| compound | method | remark | predicted optical gap E_opt from Tauc extrapolation [eV] |
|---|---|---|---|
| As52Ta20Te28 glass | ML-r2SCAN with HSE06's shift | a learned potential made the glass; this method failed a lab check | 1.16 |
| Zr0.65Ga0.25Ge0.1O1.875 glass | ML-r2SCAN with HSE06's shift | a learned potential made the glass; this method failed a lab check | 5.09 |
| amorphous Ga56Si34B10 oxide | ML-r2SCAN with HSE06's shift | a learned potential made the glass; this method failed a lab check | 4.38 |
| Hf0.55Al0.3Zr0.1La0.05O1.825 glass | ML-r2SCAN with HSE06's shift | a learned potential made the glass; this method failed a lab check | 5.53 |
| amorphous Ti84Zr8Ca8 oxide | ML-r2SCAN with HSE06's shift | a learned potential made the glass; this method failed a lab check | 4.08 |
| In0.51Zn0.22Sn0.15W0.12O1.645 glass | ML-r2SCAN with HSE06's shift | a learned potential made the glass; this method failed a lab check | 2.87 |
| In0.44W0.25Ga0.21Mg0.1O1.825 glass | ML-r2SCAN with HSE06's shift | a learned potential made the glass; this method failed a lab check | 3.78 |
| amorphous Ga49Ti34Si17 oxide | ML-r2SCAN with HSE06's shift | a learned potential made the glass; this method failed a lab check | 4.40 |
| Si0.81Nb0.19O2.095 glass | ML-r2SCAN with HSE06's shift | a learned potential made the glass; this method failed a lab check | 5.03 |
| amorphous Ge19Sb11Te70 | ML-r2SCAN with HSE06's shift | a learned potential made the glass; this method failed a lab check | 0.55 |
| AlSrOxNy glass (Al:Sr = 54:46, O:N = 58:42) | ML-r2SCAN with HSE06's shift | a learned potential made the glass; this method failed a lab check | 3.27 |
| amorphous Zr38Si35In17W10 oxide | ML-r2SCAN with HSE06's shift | a learned potential made the glass; this method failed a lab check | 4.61 |